Surrogate-model predictions

alpha-quartz SiO2, Se dopant on an O site adjacent to the O self-interstitial by ML-HSE (remark: shallow levels aren't counted) => (2+/+) double donor level above the valence band 0.84 eV